{"compound": "BaCuSeF", "space_group": "P4/nmm", "system": "interstitial H", "method": "ML-r2SCAN with HSE06 band edges", "remark": "further charges may be stable", "(0/−1) defect level above the top of the valence band [eV]": 1.19}
{"compound": "cadmium germanium diarsenide", "space_group": "I4̄2d", "system": "Al_Ge center", "method": "ML-HSE06", "remark": "further charges may be stable", "(0/−1) defect level above the top of the valence band [eV]": 0.02}
{"compound": "potassium hexafluoroarsenate(V)", "space_group": "R3̄", "system": "V_F center", "method": "ML-HSE06", "remark": "further charges may be stable", "(0/−1) defect level above the top of the valence band [eV]": 5.58}
{"compound": "Ag2BeSiSe4", "space_group": "I-4", "system": "P on Si's site", "method": "ML-r2SCAN with HSE06 band edges", "remark": "further charges may be stable", "(0/−1) defect level above the top of the valence band [eV]": 1.76}
{"compound": "Ba2CoTaO6", "space_group": "Fm-3m", "system": "interstitial O", "method": "ML-r2SCAN with HSE06 band edges", "remark": "further charges may be stable", "(0/−1) defect level above the top of the valence band [eV]": 2.64}
{"compound": "ordered In₀.₇₅Al₀.₂₅Sb", "space_group": "I4̄2m", "system": "B_Sb center", "method": "ML-HSE06", "remark": "further charges may be stable", "(0/−1) defect level above the top of the valence band [eV]": 0.07}
{"compound": "Cs1 S2 Tm1", "space_group": "R3̄m", "system": "N_S center", "method": "ML-r2SCAN+rVV10 with HSE06 band edges", "remark": "further charges may be stable; 4f levels left out", "(0/−1) defect level above the top of the valence band [eV]": 0.91}
{"compound": "Cu1 Ga1 Se4 Zn2", "space_group": "I4̄2m", "system": "V_Se center", "method": "ML-r2SCAN with HSE06 band edges", "remark": "further charges may be stable", "(0/−1) defect level above the top of the valence band [eV]": 1.62}
{"compound": "GaAl3As4", "space_group": "P-43m", "system": "Ru on Ga's site", "method": "ML-HSE06", "remark": "further charges may be stable", "(0/−1) defect level above the top of the valence band [eV]": 1.30}
{"compound": "O5 Pt2 Zn1", "space_group": "Pbam", "system": "Oᵢ center", "method": "ML-HSE06", "remark": "further charges may be stable", "(0/−1) defect level above the top of the valence band [eV]": 1.78}
{"compound": "Br3 P4 S3 Sb3", "space_group": "Pnma", "system": "V_P center", "method": "ML-HSE06", "remark": "further charges may be stable", "(0/−1) defect level above the top of the valence band [eV]": 1.28}
{"compound": "monoclinic Ba₂BiSbO₆", "system": "N_O center", "method": "ML-HSE06", "remark": "further charges may be stable", "(0/−1) defect level above the top of the valence band [eV]": 0.62}
{"compound": "Al2 As4 Ba2 Ca1", "space_group": "C2/m", "system": "V_Ba center", "method": "ML-r2SCAN+rVV10 with HSE06 band edges", "remark": "further charges may be stable", "(0/−1) defect level above the top of the valence band [eV]": 0.01}
{"compound": "Rb2PdF6", "space_group": "Fm-3m", "system": "interstitial H", "method": "ML-HSE06", "remark": "further charges may be stable", "(0/−1) defect level above the top of the valence band [eV]": 3.83}
{"compound": "LiGeSi3As4", "space_group": "P2/m", "system": "Sb on As's site", "method": "ML-HSE06", "remark": "further charges may be stable", "(0/−1) defect level above the top of the valence band [eV]": 1.49}
{"compound": "P4 Si1 Sn1 Zn2", "space_group": "I4̄", "system": "C_P center", "method": "ML-DD-RSH-CAM", "remark": "further charges may be stable", "(0/−1) defect level above the top of the valence band [eV]": 0.05}
{"compound": "Ge1 Se4 Sr2", "space_group": "P2₁/m", "system": "N_Se center", "method": "ML-r2SCAN+rVV10 with HSE06 band edges", "remark": "further charges may be stable", "(0/−1) defect level above the top of the valence band [eV]": 0.62}
{"compound": "Ag2ZnGeS4", "space_group": "I-4", "system": "Ge on S's site", "method": "ML-r2SCAN with HSE06 band edges", "remark": "further charges may be stable", "(0/−1) defect level above the top of the valence band [eV]": 1.58}
{"compound": "Bi4 F13 K1", "space_group": "I4̄", "system": "O_F center", "method": "ML-r2SCAN with HSE06 band edges", "remark": "further charges may be stable", "(0/−1) defect level above the top of the valence band [eV]": 2.01}
{"compound": "Cu3 Sb4 Y3", "space_group": "I4̄3d", "system": "Cu_Y center", "method": "ML-r2SCAN with HSE06 band edges", "remark": "further charges may be stable", "(0/−1) defect level above the top of the valence band [eV]": 0.00}
{"compound": "ordered Cd₀.₅Zn₀.₅Te", "space_group": "P3m1", "system": "Li_Cd center", "method": "ML-r2SCAN+rVV10 with HSE06 band edges", "remark": "further charges may be stable", "(0/−1) defect level above the top of the valence band [eV]": 0.07}
{"compound": "Bi5AlGeO12", "space_group": "C2", "system": "N on O's site", "method": "ML-r2SCAN with HSE06 band edges", "remark": "further charges may be stable", "(0/−1) defect level above the top of the valence band [eV]": 0.96}
{"compound": "C₉H₁₅BN₈", "space_group": "P1̄", "system": "Nᵢ center", "method": "ML-r2SCAN with HSE06 band edges", "remark": "further charges may be stable", "(0/−1) defect level above the top of the valence band [eV]": 2.98}
{"compound": "Mg1 S1 Se1 Zn1", "space_group": "R3m", "system": "Cr_Mg center", "method": "ML-r2SCAN with HSE06 band edges", "remark": "further charges may be stable", "(0/−1) defect level above the top of the valence band [eV]": 2.44}
{"compound": "Be1 Ge1 Li2 Se4", "space_group": "I4̄", "system": "V_Li center", "method": "ML-HSE06", "remark": "further charges may be stable", "(0/−1) defect level above the top of the valence band [eV]": 0.45}
{"compound": "K1 La1 Na1 Nb1 O5", "space_group": "P4/nmm", "system": "Ge_O center", "method": "ML-r2SCAN with HSE06 band edges", "remark": "further charges may be stable", "(0/−1) defect level above the top of the valence band [eV]": 3.38}
{"compound": "B1 Nb1 O4", "space_group": "I4̄", "system": "Mn_B center", "method": "ML-HSE06", "remark": "further charges may be stable", "(0/−1) defect level above the top of the valence band [eV]": 2.94}
{"compound": "Cs2 Mn3 Te4", "space_group": "Ibam", "system": "V_Mn center", "method": "ML-HSE06", "remark": "further charges may be stable", "(0/−1) defect level above the top of the valence band [eV]": 0.78}
{"compound": "Ra2SiSb4", "space_group": "I-42d", "system": "Sb vacancy", "method": "ML-DD-RSH-CAM", "remark": "further charges may be stable", "(0/−1) defect level above the top of the valence band [eV]": 0.58}
{"compound": "Ca4Ta2O9", "space_group": "P21/c", "system": "W on Ta's site", "method": "ML-HSE06", "remark": "further charges may be stable", "(0/−1) defect level above the top of the valence band [eV]": 4.59}
{"compound": "Ho2 O7 Ra1 Sb2", "space_group": "R32", "system": "N_Sb center", "method": "ML-HSE06", "remark": "further charges may be stable; 4f levels left out", "(0/−1) defect level above the top of the valence band [eV]": 2.55}
{"compound": "Sn7GeO16", "space_group": "Immm", "system": "Al on Ge's site", "method": "ML-HSE06", "remark": "further charges may be stable", "(0/−1) defect level above the top of the valence band [eV]": 0.55}